Ir1 Ru1 S6 [No. 2] by ML-r2SCAN+rVV10 => plasma frequency ω$_p$ 1.76 eV
Ga1 S1 [No. 194], point defect H$_{\mathrm{i}}$ by an ML model of the study of a defect (r2SCAN+rVV10, against HSE06's band edges) (remark: further charges may be stable) => mid-gap defect formation energy in the most favourable chemical-potential limit 1.92 eV
Bi2ZnSnO6 [P21/c] by ML-DFT-r2SCAN => E$_f$ -1.48 eV per atom
Fm$\bar{3}$m Al(110)/Pbcn MgTe$_2$O$_5$(110) stack by ML-r2SCAN+rVV10 (remark: this method failed a lab check) => work of separation 1.58 J/m2
CdS [P6222], (10-12) surface by ML-r2SCAN+rVV10 => IP 6.03 eV
O20 Sn1 Zr9 [No. 8] by ML-DD-r2SCANH with spin-orbit coupling => estimated VBM–CBM gap 5.91 eV
Hf [No. 194], dilute Ba dopant by ML-DFT-r2SCAN => solution enthalpy referenced to the pure solute element 3.07 eV
amorphous Sb88Y12 oxide by ML-DFT-r2SCAN (remark: a learned potential made the glass) => E$_{form}$ -1.95 eV per atom